| crystal | functional | remark | n-type Schottky barrier height [eV] |
|---|---|---|---|
| monolayer α-In2Se3 (octahedral In down) on NbSe2 | ML-r2SCAN+rVV10 with HSE06 band edges | this method failed a lab check | 0.3 |
| 1L-MoSi2N4 on a RuAl(110) electrode | ML-r2SCAN+rVV10 with HSE06 band edges | this method failed a lab check | 0.6 |
| monolayer GeSe on IrTe2 | ML-r2SCAN+rVV10 with HSE06 band edges | this method failed a lab check | 1.5 |
| 1L-WSi2N4 on a Co(10-10) electrode | ML-r2SCAN+rVV10 with HSE06 band edges | this method failed a lab check | 0.5 |
| 1L-α-In2Se3 (octahedral In down) on a Td-MoTe2 electrode | ML-r2SCAN+rVV10 with HSE06 band edges | this method failed a lab check | -0.2 |
| 1L-MoS2 on a TaS2 electrode | ML-r2SCAN+rVV10 with HSE06 band edges | this method failed a lab check | 1.7 |
| monolayer WSSe (Se side down) on Fe(110) | ML-r2SCAN+rVV10 with HSE06 band edges | this method failed a lab check | 0.9 |
| 1L-SnS on a Zn(10-10) electrode | ML-r2SCAN+rVV10 with HSE06 band edges | this method failed a lab check | 0.9 |
| 1L-MoSSe (Se side down) on a TiSe2 electrode | ML-r2SCAN+rVV10 with HSE06 band edges | this method failed a lab check | 1.7 |
| 1L-BiOCl on a Pd(110) electrode | ML-r2SCAN+rVV10 with HSE06 band edges | this method failed a lab check | 0.0 |
| 1L-MoSi2N4 on a Nb2CS2 electrode | ML-r2SCAN+rVV10 with HSE06 band edges | this method failed a lab check | 1.9 |
| monolayer SnO on NbS2 | ML-r2SCAN+rVV10 with HSE06 band edges | this method failed a lab check | 3.2 |
| 1L-phosphorene on a Zr(0001) electrode | ML-r2SCAN+rVV10 with HSE06 band edges | this method failed a lab check | 0.8 |
| monolayer MoTe2 on HfSiS | ML-r2SCAN+rVV10 with HSE06 band edges | this method failed a lab check | 1.0 |
| monolayer α-In2Se3 (octahedral In down) on Ca2N | ML-r2SCAN+rVV10 with HSE06 band edges | this method failed a lab check | -0.2 |
| 1L-GaTe on an Ag(100) electrode | ML-r2SCAN+rVV10 with HSE06 band edges | this method failed a lab check | 0.5 |
| 1L-MoSe2 on a Tl(0001) electrode | ML-r2SCAN+rVV10 with HSE06 band edges | this method failed a lab check | 0.4 |
| 1L-PdS2 on a Bi(01-12) electrode | ML-r2SCAN+rVV10 with HSE06 band edges | this method failed a lab check | 0.5 |
| monolayer InSe on Cr(110) | ML-r2SCAN+rVV10 with HSE06 band edges | this method failed a lab check | 0.9 |
| 1L-MoSSe (S side down) on an In(001) electrode | ML-r2SCAN+rVV10 with HSE06 band edges | this method failed a lab check | 0.3 |
| 1L-WSe2 on a CuZn(110) electrode | ML-r2SCAN+rVV10 with HSE06 band edges | this method failed a lab check | 0.7 |
| 1L-antimonene on a Ru(11-20) electrode | ML-r2SCAN+rVV10 with HSE06 band edges | this method failed a lab check | 1.0 |
| 1L-Bi2Te3 on a Pt(111) electrode | ML-r2SCAN+rVV10 with HSE06 band edges | this method failed a lab check | -0.5 |
| monolayer SnSe on Os(0001) | ML-r2SCAN+rVV10 with HSE06 band edges | this method failed a lab check | 0.7 |